Neural-network predictions for materials that may not exist (not simulated directly)

Formula & Symmetry & Method & Result \\
\hline
Bi2K4O5 & Cmc21 & ML-r²SCAN+rVV10 & hole mass 6.6 m_e \\
CRh3Tm(111) surface & Pm-3m & ML-r²SCAN & work function 4.64 eV \\